{"compound": "Na₃GeSe₃", "space_group": "P2₁/c, #14", "method": "ML-r2SCAN+rVV10", "frequency of the highest phonon mode [cm⁻¹]": 319}
{"compound": "β-cuprous aluminum tetrachloride", "method": "ML-r2SCAN+rVV10", "frequency of the highest phonon mode [cm⁻¹]": 528}
{"compound": "KY(SeO₃)F₂", "space_group": "P1̄, #2", "method": "ML-r2SCAN", "frequency of the highest phonon mode [cm⁻¹]": 880}
{"compound": "barium tin oxide BaSn₂O₅", "space_group": "Cmcm, #63", "method": "ML-r2SCAN+U", "frequency of the highest phonon mode [cm⁻¹]": 754}
{"compound": "Ba₄Zn₂Te₃O₃", "space_group": "P4/nmm, #129", "method": "ML-r2SCAN+rVV10", "frequency of the highest phonon mode [cm⁻¹]": 463}
{"compound": "mercury beryllium selenide HgBeSe₂", "space_group": "Pna2₁, #33", "method": "ML-r2SCAN", "frequency of the highest phonon mode [cm⁻¹]": 514}
{"compound": "Na₂BiSbS₄", "space_group": "P1̄, #2", "method": "ML-r2SCAN", "frequency of the highest phonon mode [cm⁻¹]": 308}
{"compound": "Sr2Y3ScGe4O16", "space_group": "P21", "method": "ML-r2SCAN", "frequency of the highest phonon mode [cm⁻¹]": 870}
{"compound": "barium silver zirconium telluride BaAg₂ZrTe₄", "space_group": "R3, #146", "method": "ML-r2SCAN+rVV10", "frequency of the highest phonon mode [cm⁻¹]": 226}
{"compound": "barium titanium tungsten oxide BaTiWO₆", "space_group": "P312, #149", "method": "ML-r2SCAN", "frequency of the highest phonon mode [cm⁻¹]": 784}
{"compound": "CuCl2", "space_group": "P-3m1", "method": "ML-r2SCAN+rVV10", "frequency of the highest phonon mode [cm⁻¹]": 306}
{"compound": "Na2O", "space_group": "Fm-3m", "method": "ML-r2SCAN", "frequency of the highest phonon mode [cm⁻¹]": 444}
{"compound": "InZnSbSe", "space_group": "R3m, #160", "method": "ML-r2SCAN+rVV10", "frequency of the highest phonon mode [cm⁻¹]": 222}
{"compound": "lithium bismuth titanium oxide LiBiTiO₄", "space_group": "P2/c, #13", "method": "ML-r2SCAN", "frequency of the highest phonon mode [cm⁻¹]": 804}
{"compound": "cesium bromide CsBr₂", "space_group": "I4/mmm, #139", "method": "ML-r2SCAN+rVV10", "frequency of the highest phonon mode [cm⁻¹]": 202}
{"compound": "Ti₂Al₂Sb₂RuO₁₄", "space_group": "P1̄, #2", "method": "ML-r2SCAN", "frequency of the highest phonon mode [cm⁻¹]": 844}